## La$_{4}$Ag$_{2}$Au$_{3}$ intermetallic (C2/m, no. 12)
ML-DFT (r2SCAN) results
shear modulus: 16 GPa

## iridium (Fm-3m, no. 225), isolated Si solute atom
ML-DFT (r2SCAN) results
heat of solution from its element: -0.4 eV

## pyrochlore Lu$_{2}$Mn$_{2}$O$_{7}$, Lu interstitial migration, ion charge: 3, path: the easiest
ML-r2SCAN+U on a learned potential's paths results
migration barrier: 2.7 eV

## B in Ru at 400 K
ML-DFT (r2SCAN) results
free energy of segregation to grain boundaries: -1.7 eV

## junction between In$_{0.0625}$Ga$_{0.9375}$As$_{0.25}$P$_{0.75}$ and Zn$_{0.875}$Cd$_{0.125}$S$_{0.3125}$Se$_{0.6875}$, pseudomorphic on GaAs(001)
ML-HSE06 with spin–orbit coupling results
remark: this method failed a lab check
hole barrier from the first layer into the second: 0.8 eV

## MgGa$_{2}$NiO$_{5}$ (magnesium gallium nickel oxide) (P1, no. 1)
ML-hybrid DFT (HSE06) results
predicted band gap: 3.6 eV

## amorphous SiBaAlON (27.1 at.% Si, 11.5 at.% Ba, 2.5 at.% Al, 38.3 at.% O and 20.6 at.% N)
ML-r2SCAN with HSE06's shift results
remark: a learned potential made the glass; this method failed a lab check
predicted Tauc gap: 4.8 eV

## junction between Zn$_{x}$Cd$_{1-x}$Se (x = 0.5) and In$_{x}$Ga$_{1-x}$As (x = 0.5), pseudomorphic on InP(001)
ML-HSE06 with spin–orbit coupling results
remark: this method failed a lab check
hole barrier from the first layer into the second: -0.8 eV

## ScRe$_{2}$ on AlGaN$_{2}$(000-1)
ML-r2SCAN with HSE06 band edges results
remark: this method failed a lab check
electron barrier: 0.8 eV

## YAlSn$_{2}$ intermetallic (P4/mmm, no. 123)
ML-DFT (r2SCAN) results
bulk modulus: 67 GPa

## Ti$_{2}$SnS$_{6}$ (titanium tin sulfide) (P4$_{2}$/mnm, no. 136), neutral S vacancy defect, S-rich limit
ML-DFT (r2SCAN) results
formation energy: 0.8 eV

## junction between In$_{x}$Ga$_{1-x}$As (x = 0.625) and Si$_{1-x}$Ge$_{x}$ (x = 0.0625), pseudomorphic on GaAs(001)
ML-HSE06 with spin–orbit coupling results
remark: this method failed a lab check
electron barrier from the first layer into the second: -0.1 eV

## RbSH·H$_{2}$O (Cmc2$_{1}$, no. 36)
ML-r2SCAN+rVV10 results
bulk modulus: 18 GPa

## ScHfAsP (P63/mmc)
ML-r2SCAN+rVV10 results
predicted band gap: 0.0 eV

## Ru$_{2}$Si on 6H-SiC(000-1)
ML-r2SCAN with HSE06 band edges results
remark: this method failed a lab check
electron barrier: 1.1 eV

## BeAl on top of HfSiO$_{4}$, interfacial oxygen 7 nm⁻²
ML-DFT (r2SCAN) results
remark: a learned potential made the glass; this method failed a lab check
effective work function: 3.8 eV

## AgGaTeO$_{6}$ (P-31c, no. 163), T/K = 300
ML-DFT (r2SCAN) results
isotopically pure lattice thermal conductivity: 9 W/(m K)

## AgAu$_{2}$C$_{2}$F$_{4}$ (Pmmn, no. 59)
ML-DFT (r2SCAN) results
predicted band gap: 0.0 eV

## Zr$_{3}$Si$_{2}$ on α-Ga$_{2}$O$_{3}$(11-20)
ML-r2SCAN with HSE06 band edges results
remark: this method failed a lab check
electron barrier: 0.3 eV

## interface between Ti(0001) and VC(001)
ML-r2SCAN+rVV10 results
remark: this method failed a lab check
work of separation: 4.4 J/m²

## WTiO5 (C2/c), (11-3) surface, from the bulk band edges
ML-DFT (r2SCAN) results
ionization energy: 8.3 eV

## K$_{2}$Ga$_{2}$Cu$_{3}$Ir$_{2}$Pd$_{5}$ (C2/m, no. 12)
ML-DFT (r2SCAN) results
shear modulus: 26 GPa

## interface between Cu$_{3}$Au(111) and YF$_{3}$(001)
ML-r2SCAN+rVV10 with HSE06 band edges results
electron barrier: 4.6 eV